Machine-learning estimates for materials that may not exist:

a-Sn$_{15}$Te$_{75}$Se$_{10}$ (at.%); ML-r²SCAN+rVV10 (remark: a learned potential made the glass); energy of formation from the elements: 0.0 eV atom⁻¹